Within ML-r²SCAN, Y4InN3 (Cmcm) is found to have a net magnetization of 0.00 μB per atom.
Cr1 Ge1 Nb2 (Pm-3n, no. 223) was studied in ML-r²SCAN, where its ε_2^inter(1.5 eV) equals 36.
Within ML-r²SCAN+rVV10 and r²SCAN, Ag2 Se4 Si1 Zn1 (I-42m, no. 121) is found to have a largest electromechanical coupling k_t² of 0.4 %.
Bi3 Lu5 O12 (I2₁2₁2₁, no. 24) was studied in ML-r²SCAN, where its ω_LO,max at Γ equals 625 cm⁻¹.